Estimated by a model fitted to DFT

1. cubic C(111) with a PtS(112) overlayer: surrogate r²SCAN+rVV10 work of separation 3.02 J m-2
2. Ti3B4(001) with a PdCoO2(01-12) overlayer: surrogate r²SCAN+rVV10 work of separation 3.47 J m-2
3. P-3m1 TiTe2(0001) on Pm-3m ZrIr3(100): surrogate r²SCAN+rVV10 work of separation 2.01 J m-2
4. InI(001) with a Cu3Al(100) overlayer: surrogate r²SCAN+rVV10 (remark: this method failed a lab check: work of separation) work of separation 0.75 J m-2
5. RuAl(111) with an AlB2-type YSi2(10-11) overlayer: surrogate r²SCAN+rVV10 work of separation 4.59 J m-2
6. R-3m Bi(0001) on Fm-3m Yb(100): surrogate r²SCAN+rVV10 work of separation 1.27 J m-2
7. BaPd(010) with a Nb3Al2C(100) overlayer: surrogate r²SCAN+rVV10 work of separation 1.75 J m-2
8. HfB2(0001) with a LaSb(100) overlayer: surrogate r²SCAN+rVV10 work of separation 2.58 J m-2
9. LiGa(110) with a Ta2N(11-2-1) overlayer: surrogate r²SCAN+rVV10 work of separation 2.37 J m-2
10. Ag2O(110) with a LaRh(010) overlayer: surrogate r²SCAN+rVV10 (remark: this method failed a lab check: work of separation) work of separation 3.15 J m-2
11. Ca(111) bonded to MgB2(10−11) (aluminium diboride structure): surrogate r²SCAN+rVV10 (remark: this method has passed no lab check, and failed one on pairs that react) work of separation 1.79 J m-2
12. Li3PO4(110) with a Nb(110) overlayer: surrogate r²SCAN+rVV10 (remark: this method failed a lab check: work of separation) work of separation 0.81 J m-2
13. Th(100) with an Ir3Si(001) overlayer: surrogate r²SCAN+rVV10 work of separation 4.78 J m-2
14. Rh(111) bonded to LiGaO2(100) (β-NaFeO2 structure): surrogate r²SCAN+rVV10 (remark: this method failed a lab check: a work of adhesion's change between two substrates) work of separation 2.07 J m-2
15. RbCl(100) with a TiC(100) overlayer: surrogate r²SCAN+rVV10 (remark: this method failed a lab check: work of separation) work of separation 0.24 J m-2
16. Nb3Se4(11-20) with a FeCo(110) overlayer: surrogate r²SCAN+rVV10 work of separation 1.77 J m-2
17. RbNdSe2(10-14) with an AlTi4N3(0001) overlayer: surrogate r²SCAN+rVV10 (remark: this method failed a lab check: work of separation) work of separation 1.56 J m-2
18. W2B(001) with a MoN(10-10) overlayer: surrogate r²SCAN+rVV10 work of separation 5.48 J m-2
19. C2/m Pt3Si(11-1) on Pnma SrCaGe(001): surrogate r²SCAN+rVV10 (remark: this method failed a lab check: work of separation) work of separation 2.4 J m-2
20. Cu2S(100) with an InGaSb2(100) [zincblende (110)] overlayer: surrogate r²SCAN+rVV10 work of separation 0.39 J m-2
21. P21/m Ta2Se3(10-1) on P63/mmc TiSe(10-10): surrogate r²SCAN+rVV10 work of separation 0.39 J m-2
22. W2C(010) with an Au(111) overlayer: surrogate r²SCAN+rVV10 work of separation 3.32 J m-2
23. Ir3Si4(100) with a Ho(10-10) overlayer: surrogate r²SCAN+rVV10 work of separation 4.17 J m-2
24. Sb(0001) bonded to Nb2O5(111) (B-type pentoxide structure): surrogate r²SCAN+rVV10 (remark: this method failed a lab check: a work of adhesion's change between two substrates) work of separation 0.31 J m-2
25. Pd(111) on B-ended YB2(0001) (aluminium diboride structure): surrogate r²SCAN+rVV10 (remark: this method has passed no lab check, and failed one on pairs that react) work of separation 4.94 J m-2
26. TiN(001) on LiGaO2(010) (β-NaFeO2 structure): surrogate r²SCAN+rVV10 (remark: this method failed a lab check: a work of adhesion's change between two substrates) work of separation 1.32 J m-2
27. BaHCl(101) with a BaAl2Te4(100) overlayer: surrogate r²SCAN+rVV10 work of separation 0.32 J m-2
28. CuRhO2(01-12) with a Ni2In3(01-11) overlayer: surrogate r²SCAN+rVV10 (remark: this method failed a lab check: work of separation) work of separation 1.84 J m-2
29. F-43m BAs(111)A on P3m1 CuScS2(11-20): surrogate r²SCAN+rVV10 work of separation 1.52 J m-2
30. P6/mmm YCo5(0001) on Im-3m Na(100): surrogate r²SCAN+rVV10 work of separation 1.58 J m-2
31. NiSi2(110) with a TiSb2(112) overlayer: surrogate r²SCAN+rVV10 work of separation 1.47 J m-2
32. Cu15Si4(100) with a Mo5Si3(100) overlayer: surrogate r²SCAN+rVV10 work of separation 4.1 J m-2